* orthorhombic Y4CoCu3 [Pmm2]: ML-r²SCAN width of hyperbolic range 0.00 eV
* hexagonal Zr4Ga2Co3Rh3 [P6/mmm]: ML-r²SCAN width of hyperbolic range 0.00 eV
* orthorhombic Al12Cu3SbPdPt2 [Pmma]: ML-r²SCAN width of hyperbolic range 0.00 eV
* orthorhombic Ca3Ir2Al9 [Immm]: ML-r²SCAN width of hyperbolic range 0.00 eV
* monoclinic MnRhAs2 [P2_1/m]: ML-r²SCAN width of hyperbolic range 0.00 eV
* tetragonal La2MgPd3As4 [P-4m2]: ML-r²SCAN width of hyperbolic range 0.00 eV
* Ti2ZrSi2 [P4/mbm]: ML-r²SCAN width of hyperbolic range 0.00 eV
* monoclinic W4Zn3 [C2/m]: ML-r²SCAN width of hyperbolic range 0.00 eV